MgZnGe2P4 (I-4) was studied in ML-r2SCAN+rVV10, where its mean electron effective mass equals 0.42 m_e.
tetragonal Rb₂SnICl₅ (I4mm) was studied in ML-r2SCAN+rVV10, where its mean electron effective mass equals 0.47 m_e.